ML-HSE06 with spin–orbit coupling gives the interface of InP with Al0.6875Ga0.3125As0.625Sb0.375 (substrate: InP(001)) (remark: this method failed a lab check) an Ec(Al0.6875Ga0.3125As0.625Sb0.375) - Ec(InP) of 0.66 eV. ML-DD-RSH-CAM gives the point defect v_O in CaO3Ti (#62) (remark: further charges may be stable) an E(0/-1) - E_VBM of 4.73 eV. ML-HSE06 gives In2Se4Sr (#66) a high-frequency dielectric constant of 5.94. ML-r2SCAN with hybrid band edges predicts that amorphous Zr0.9Nb0.1O2.05 on GaN (remark: a learned potential made the glass; this method failed a lab check) has an electron injection barrier of 1.13 eV. ML-RPBE gives GeNi4Si(10-1) (#11) a RPBE adsorption energy of N of 0.42 eV. ML-r2SCAN+rVV10 with HSE06 band edges gives Ama2 Sr2GeSe4(010) on Immm RbO(001), fit 2 an Ev(Sr2GeSe4) - Ev(RbO) of -1.02 eV. ML-r2SCAN predicts that the crystalline PtAlC2/HfO2 interface (remark: a learned potential made the glass) has an unrelaxed work of separation of 2.66 J m-2. ML-r2SCAN+rVV10 predicts that amorphous Nb16Se84 (remark: a learned potential made the glass) has a Young's modulus of elasticity of 17.1 GPa.